Surrogate-model predictions

Calculations on a copper atom occupying a gallium site beside beryllium in place of one gallium atom in wurtzite GaN with ML-predicted HSE06 yield a binding energy (positive if they attract) (between neutral defects) of 0.47 eV.

With surrogate HSE06, we obtain for substitutional Sc on the Zn site immediately neighbouring Y occupying one In site in crystalline InGaZnO4, with Ga and Zn ordered in rows a binding energy (positive if they attract) (Fermi level at the conduction band's bottom) of 0.09 eV.

With ML-HSE06, we obtain for the Be_i-Li_i complex in silicon a complex binding energy with E_F at the valence band's top of -0.64 eV.

Calculations on the Se-on-O substitution with Ti occupying one Zr site as its nearest neighbour in monoclinic ZrO2 with ML-predicted HSE06 yield a binding energy (positive if they attract) (Se_O(+4) + Ti_Zr(+2) → Se_O–Ti_Zr(+6)) of 1.16 eV.